# Approximate values from a learned model for possibly hypothetical materials (not first-principles results)

Crystal & Theory & Remark & Interfacial work of separation [J/m2] \\
\hline
Cs2S3(010)/LaOF(001) junction & ML-r2SCAN+rVV10 & this method failed a lab check & 0.53 \\
PrHg(110)/Ag2BaGeS4(001) junction, fit 2 & ML-r2SCAN+rVV10 & this method failed a lab check & 1.44 \\
I4/mmm WSi2(110) on I-42d CuGaS2(101) & ML-r2SCAN+rVV10 & this method failed a lab check & 1.38 \\
P(010)/Y2MoO6(100) junction & ML-r2SCAN+rVV10 & this method failed a lab check & 0.46 \\